A fitted model's guesses for known or invented materials

[ML-r2SCAN+rVV10] C8H6ClN3O2 (P-1): ΔHf = -0.12 eV atom⁻¹